Estimated by a model fitted to DFT

According to ML-HSE06, a complex of a cobalt atom at an interstitial site and a Si_i interstitial in silicon has a fixed-charge binding energy (q = 0) of 1.56 eV.
At the estimated HSE06 level, the V_S-F_i pair in zinc-blende ZnS shows a binding energy evaluated at mid-gap of 1.77 eV.
At the estimated HSE06 level, Mg substituting for Al and the Cl-on-As substitution on neighbouring sites in zinc-blende AlAs in F-43m shows a binding energy of the pair in charge state 0 of 1.03 eV.
According to surrogate HSE06, a complex of substitutional sulfur on the nitrogen sublattice and silicon on the nitrogen site in wurtzite GaN has a fixed-charge binding energy for S_N(+1) + Si_N(-1) → S_N–Si_N(0) of 0.41 eV.
At the ML-HSE06 level, the As_Ga-Li_i pair in zinc-blende GaAs shows an energy lowering upon pairing, As_Ga(+1) + Li_i(+1) → As_Ga–Li_i(+2) of -0.3 eV.
At the ML-estimated HSE06 level, the Mg_W-Se_S complex in bulk 2H-WS2 shows a pair binding energy (Mg_W(-3) + Se_S(0) → Mg_W–Se_S(-3)) of 0 eV.
At the ML-estimated HSE06 level, a complex of a silver atom occupying an aluminum site and a manganese atom at an interstitial site in θ-Al2O3 shows a neutral complex dissociation energy of 6.47 eV.
At the ML-HSE06 level, a vacant O site with an interstitial K atom as its nearest neighbour in monoclinic HfO2 shows a binding energy for v_O(-1) + K_i(+1) → v_O–K_i(0) of 1.16 eV.